Machine-learning estimates, not calculations

Q: What does estimated HSE06 hybrid DFT give for In on Sn's site next to Y on Sn's site in rutile SnO2 [P42/mnm]?
A: The E_bind for (In_Sn–Y_Sn) (q = +1) from In_Sn (q = 0) + Y_Sn (q = +1) (energy cost of separating the pair) is 0.74 eV.

Q: What does ML-predicted HSE06 hybrid DFT give for a defect pair of hydrogen at an interstitial site and lithium at an interstitial site (H_i–Li_i) in rhombohedral AlLaO3?
A: The E_bind for (H_i–Li_i) (q = +2) from H_i (q = +1) + Li_i (q = +1) (energy cost of separating the pair) is 0.04 eV.